Q: What does ML-r²SCAN give for the (210) facet of Li2Zn6Al in P4_2/mnm?
A: The γ_surf is 0.89 J m⁻².